Estimated by a model fitted to DFT

Within ML-estimated r2SCAN+rVV10, P-6m2 NbN(10-11) on Fm-3m ThO2(111) (remark: this method failed a lab check: work of separation) is found to have a work of separation of 1.8 J/m².
Within ML-estimated r2SCAN+rVV10, I4/mmm Hf3Te2(001) on Pm-3m KZnF3(100) (remark: this method failed a lab check: work of separation) is found to have a work of separation of 0.43 J/m².
C2/m In2Ge2O7(110) on P21/c TaON(11-1) was studied in ML-estimated r2SCAN+rVV10, where its work of separation equals 1.97 J/m².
Within ML-estimated r2SCAN+rVV10, hexagonal LiPd(101̄1) on a rhombohedral Ga₂O₃(011̄2) substrate (remark: this method failed a lab check: work of separation) is found to have a work of separation of 1.98 J/m².
NaTl-type LiGa(100) on a cubic LaPd₃(111) substrate was studied in ML-estimated r2SCAN+rVV10, where its work of separation equals 2.02 J/m².
Pd(001) deposited on MnP-type PtSi(210) was studied in ML-estimated r2SCAN+rVV10 (remark: this method has passed no lab check, and failed one on pairs that react), where its work of separation equals 3.49 J/m².
Within ML-estimated r2SCAN+rVV10, Ca(001) deposited on Co2Si-type Ni₂Si(100) (remark: this method has passed no lab check, and failed one on pairs that react) is found to have a work of separation of 2.48 J/m².
Within ML-estimated r2SCAN+rVV10, hexagonal BaAg₅(112̄1) on a cubic Xe(111) substrate (remark: this method failed a lab check: work of separation) is found to have a work of separation of 0.21 J/m².